# ML estimates

[ML-r²SCAN] AlIn2P3 (I-4m2): shear modulus μ = 39.5 GPa